This document contains no calculations or measurements, only machine-learned estimates of what each named method would give. Some random noise has been added.

Entry for an extra Sc atom between lattice sites at the buried interface of Ni3Si-covered SiGe(001) (remark: an idealized interface): ML-predicted r2SCAN interface segregation energy (referenced to the dopant inside the semiconductor, negative if the best interface site attracts it) = -2.8 eV.
If ML-predicted r2SCAN is used for substitutional P on the Si site at the junction of PdCu3 and Si(111) (remark: an idealized interface), the resulting interface segregation energy is -1.3 eV.
The value we adopt for the ML-predicted r2SCAN segregation energy (final minus initial energy as the dopant leaves the semiconductor interior for the best interface site) of an interface between PdAs2 (relaxed from COD 9012346) and Si(001) containing substitutional In (remark: an idealized interface) is -1.4 eV.
Result for an interface between Ta (bcc) and Si(110) containing Sb occupying one Si site (remark: an idealized interface), ML-predicted r2SCAN level, segregation energy (best interface site versus semiconductor bulk, negative values favour pile-up): about -0.9 eV.
The ML-predicted r2SCAN prediction for the dopant segregation energy of interstitial Ru at the interface between LaSi and Ge(001) (remark: an idealized interface) is -2.5 eV.
The value we adopt for the ML-predicted r2SCAN segregation energy per dopant atom of an extra Zn atom between lattice sites in the interfacial region of Ni3Ge/Ge(111) (remark: an idealized interface) is -2.14 eV.
If you need the bulk-to-interface transfer energy (dopant energy at the best interface site minus that in the semiconductor) for Zn occupying one Si site at the Zn/Si(110) interface (remark: an idealized interface), ML-predicted r2SCAN gives -1.4 eV.
ML-predicted r2SCAN bulk-to-interface segregation energy for the Sb_Ge substitutional defect at the plane of contact between Li and Ge(111) (remark: an idealized interface): -1.6 eV.
